Surrogate-model predictions

1. Fm-3m PbS(100) on F-43m CdS(110): surrogate r²SCAN+rVV10 work of separation 0.38 J/m²
2. Fm-3m SrF2(110) on Fddd Ag2SeO4(011): surrogate r²SCAN+rVV10 work of separation 0.72 J/m²
3. VB (010) [Cmcm] on BeO (11-20) [P6₃mc]: surrogate r²SCAN+rVV10 (remark: this method failed a lab check: work of separation) work of separation 1.2 J/m²
4. Pnma ZrPtGe(100) on I4/mcm W2B(001): surrogate r²SCAN+rVV10 work of separation 4.32 J/m²
5. LuMg (110) [Pm-3m] on TiSe (10-10) [P6₃/mmc]: surrogate r²SCAN+rVV10 work of separation 1.85 J/m²
6. P-43m Cu3VSe4(110) on F-43m AlP(100): surrogate r²SCAN+rVV10 work of separation 0.94 J/m²
7. Li (110) [Im-3m] on Tb₂O₂Te (103) [I4/mmm]: surrogate r²SCAN+rVV10 (remark: this method failed a lab check: work of separation) work of separation 1.29 J/m²
8. Pmn21 AgCu2PS4(010) on I41/a CaZnF4(101): surrogate r²SCAN+rVV10 work of separation 0.46 J/m²